The following values are all machine-learning estimates of the named functional's results, rather than calculations or measurements. Some random noise has been added.

In the case of the (Cr_Ge + Al_Ge) complex in zincblende SiGe (F-43m, #216, ordered alloy structure), the E_bind for neutral defects (isolated defects minus complex) from surrogate HSE is 0.1 eV.
Checked the surrogate r²SCAN segregation energy (best interface site versus semiconductor bulk, negative values favour pile-up) for Ga on Ge (001) with a single Cr interstitial at the interface (remark: an idealized interface) and got about -1.6 eV.
Method: surrogate r²SCAN; property: relaxed separation energy per unit area; structure: Au (111) on SnO2 (110) with 3.5e14 atoms/cm² of Mg where the two meet (remark: not checked against measurements); value: about 0.9 J/m².
According to surrogate HSE, the binding energy (positive if they attract) (between neutral defects) for a Cl-for-O substitution paired with Ti in an interstitial position in tetragonal GeO2 equals -0.3 eV.
Surrogate HSE puts the E_bind (neutral pair from neutral constituents, positive if bound) for a Ta_Ge-Ta_i pair in zinc-blende Si0.5Ge0.5 (ordered alloy structure) at 1.4 eV.
Note that the surrogate r²SCAN+rVV10 work of separation after relaxation for Zr-ended CaZrO3 (010) coated with Nb (110), with 1.06 ML of H at the boundary (remark: this method failed a lab check: a work of adhesion's change between two substrates) is about 1.3 J/m².
Surrogate r²SCAN puts the segregation energy per dopant atom for Be occupying one Ge site sitting between the GdSi film and the Ge (110) surface (remark: an idealized interface) at -1.1 eV.
Property: binding energy (positive if they attract) (between neutral defects); system: a pair made of substitutional S on the Se site and substitutional Si on the Se site in zinc-blende ZnSe; surrogate HSE value: -0.05 eV.
